P₄O₃Zn₆ (P2₁/m)
functional: ML-r²SCAN+rVV10
volume: 15.3 Å³ per atom

IrCuGe₄ (iridium copper germanide) (I4₁/amd)
functional: ML-DFT (r2SCAN)
reflectance (450 nm): 56.4 %

Ba-Rh-In compound BaRh₂In₉ (Pca2₁)
functional: ML-DFT (r2SCAN)
permittivity at 633 nm (ε2): 31.3

SiO₂-Al₂O₃-B₂O₃ glass (molar ratio 59.2:26.8:14.1)
functional: ML-r²SCAN with HSE06's shift
remark: a learned potential made the glass; this method failed a lab check
refractive index at 633 nm: 1.520